Properties predicted by machine learning for possibly hypothetical materials (not first-principles results).

Formula & Symmetry & System & Functional & Isotopically pure lattice thermal conductivity [W/(m K)] \\
\hline
Ba$_2$Sr$_2$ReMo$_2$O$_{12}$ & No. 5 & at 300 K & ML-r2SCAN+U & 2.33 \\